Surrogate-model predictions

At the surrogate r2SCAN+rVV10 level, P-3m1 Ti2O(0001) on Fd-3m YNi2(111) shows a work of separation of 3.57 J m-2.
According to surrogate r2SCAN+rVV10, Ba₃SiO₅ (110) on CoSb₃ (110) has a work of separation of 1.24 J m-2.
At the surrogate r2SCAN+rVV10 level, Be (0001) on top of anatase-type TiO₂ (101) (remark: this method failed a lab check: a work of adhesion's change between two substrates) shows a work of separation of 0.9 J m-2.
According to surrogate r2SCAN+rVV10, Bi₄Se₃ (0001) on Sr₂NBr (101̄1) (remark: this method failed a lab check: work of separation) has a work of separation of 0.46 J m-2.